Estimated by a model fitted to DFT

diamond cubic Si (space group Fd-3m), interstitial Co next to interstitial vanadium (V, which isn't a vacancy) | estimated HSE06 (remark: shallow levels aren't counted) | trap level E$_{t}$ − E$_{v}$ (+1/0): 0.75 eV
rock-salt MgO, vacancy on the O site beside Hf at a Mg site | ML-predicted HSE06 (remark: shallow levels aren't counted) | transition level above valence band (+2/+1): 4.83 eV
α-Al2O3, C interstitial directly beside Li at an interstitial site | ML-HSE06 | binding energy (positive if they attract) (Fermi level at the conduction band's bottom): 1.08 eV
monoclinic HfO2 (space group P21/c), first-neighbour pair formed by the N_O substitutional defect and the N_i defect | ML-estimated HSE06 (remark: shallow levels aren't counted) | 0/-2 transition level relative to the CBM (downward): 2.34 eV
bixbyite Y2O3, As on Y's site next to Cu on Y's site | estimated HSE06 | equilibrium binding energy at mid-gap: 1.38 eV
bulk hexagonal BN, first-neighbour pair formed by an empty N lattice site and F occupying one N site | ML-predicted HSE06 | binding energy (positive if they attract) (F_N(0) + v_N(+1) → F_N–v_N(+1)): 1.29 eV
diamond-cubic Ge (space group Fd-3m), nearest-neighbour pair of an interstitial Cr atom and the Si-on-Ge substitution | ML-HSE06 | binding energy (positive if they attract) (Si_Ge(0) + Cr_i(+2) → Si_Ge–Cr_i(+2)): 0.02 eV
zinc-blende SiGe (space group F-43m), complex of Bi in place of one Si atom and P at a Ge site, an ordered alloy | ML-estimated HSE06 | charge-conserving binding energy for Bi_Si(-1) + P_Ge(+1) → Bi_Si–P_Ge(0): 0.94 eV
InP (space group F-43m), Zr interstitial, q = +2, zinc-blende | ML-estimated r2SCAN | migration barrier: 1.39 eV
wurtzite ZnO, C_i defect and one As atom in place of a host O atom side by side | ML-estimated HSE06 (remark: shallow levels aren't counted) | +1/0 level, VBM-referenced: 2.04 eV
wurtzite BeO (space group P63mc), P_Be-Cu_i complex | ML-HSE06 (remark: shallow levels aren't counted) | transition level above valence band (+4/+2): 2.44 eV
rutile SnO2 (space group P42/mnm), complex of Lu in place of one Sn atom and a H atom at an interstitial site | surrogate HSE06 | binding energy evaluated at mid-gap: 0.76 eV